| Crystal | Space group | System | Theory | Remark | Result |
|---|---|---|---|---|---|
| monoclinic In$_2$BaO$_4$ | No. 11 | H in an interstitial position, in the growth regime where the defect forms most readily | ML-r2SCAN with HSE06 band edges | further charges may be stable | formation energy for E$_F$ in the middle of the band gap 0.16 eV |
| orthorhombic RaBa$_3$O$_4$ | No. 19 | Ba vacancy, in the growth regime where the defect forms most readily | ML-r2SCAN with HSE06 band edges | further charges may be stable | formation energy for E$_F$ in the middle of the band gap 0.00 eV |
| Cu2GeTeS2 | Imm2 | Mg on Cu's site | an ML model of the study of a defect (r2SCAN, against HSE06's band edges) | further charges may be stable | defect formation enthalpy at mid-gap E$_F$ under the growth conditions most favourable to the defect 0.77 eV |
| hexagonal W$_2$Ba$_3$O$_9$ | No. 194 | Pb-on-Ba substitution, in the growth regime where the defect forms most readily | ML-r2SCAN with HSE06 band edges | further charges may be stable | formation energy for E$_F$ in the middle of the band gap 0.83 eV |
| cubic gallium(III) arsenide | No. 216 | vanadium-on-Ga substitution, in the growth regime where the defect forms most readily | ML-r2SCAN with HSE06 band edges | further charges may be stable | formation energy for E$_F$ in the middle of the band gap 1.25 eV |
| hexagonal Mo$_3$RuSe$_8$ | No. 187 | Mo vacancy, in the growth regime where the defect forms most readily | ML-r2SCAN+rVV10 with HSE06 band edges | further charges may be stable | formation energy for E$_F$ in the middle of the band gap 3.31 eV |
| trigonal Al$_2$Mg$_2$N$_5$ | No. 164 | Be-on-Al substitution, in the growth regime where the defect forms most readily | ML-r2SCAN+rVV10 with HSE06 band edges | further charges may be stable | formation energy for E$_F$ in the middle of the band gap 0.68 eV |
| orthorhombic Zn$_3$Hg$_8$MgS$_{12}$ | No. 42 | H in an interstitial position | an ML model of the study of a defect (r2SCAN, against HSE06's band edges) | further charges may be stable | defect formation enthalpy at mid-gap E$_F$ under the growth conditions most favourable to the defect 0.57 eV |
| tetragonal NaLuS$_2$O$_8$ | No. 82 | Al-on-S substitution, in the growth regime where the defect forms most readily | ML-r2SCAN with HSE06 band edges | further charges may be stable | formation energy for E$_F$ in the middle of the band gap 0.31 eV |
| monoclinic CuBSeS | No. 9 | Be-on-B substitution, in the growth regime where the defect forms most readily | ML-r2SCAN with HSE06 band edges | further charges may be stable | formation energy for E$_F$ in the middle of the band gap -0.47 eV |
| monoclinic In$_6$Se$_7$ | No. 11 | N-on-Se substitution, in the growth regime where the defect forms most readily | ML-r2SCAN+rVV10 with HSE06 band edges | further charges may be stable | formation energy for E$_F$ in the middle of the band gap 2.43 eV |
| cubic ordered Ge$_{0.5}$Si$_{0.5}$ | No. 216 | Mg in an interstitial position | an ML model of the study of a defect (r2SCAN, against HSE06's band edges) | further charges may be stable | defect formation enthalpy at mid-gap E$_F$ under the growth conditions most favourable to the defect 2.47 eV |
| orthorhombic ordered PbZr$_{0.2}$Ti$_{0.8}$O$_3$ | No. 35 | Bi-on-Pb substitution, in the growth regime where the defect forms most readily | ML-r2SCAN with HSE06 band edges | further charges may be stable | formation energy for E$_F$ in the middle of the band gap -0.16 eV |
| orthorhombic BiLuO$_3$ | No. 62 | Bi antisite on the Lu site, in the growth regime where the defect forms most readily | ML-r2SCAN with HSE06 band edges | further charges may be stable | formation energy for E$_F$ in the middle of the band gap 0.46 eV |
| Ge5S4 | P21/c | interstitial Cu | an ML model of the study of a defect (r2SCAN+rVV10, against HSE06's band edges) | further charges may be stable | defect formation enthalpy at mid-gap E$_F$ under the growth conditions most favourable to the defect 0.76 eV |
| AgVO3·H2O | Pnma | N on O's site, in the growth that favours it most | ML-r2SCAN+rVV10 with HSE06 band edges | further charges may be stable | formation energy for E$_F$ in the middle of the band gap 3.55 eV |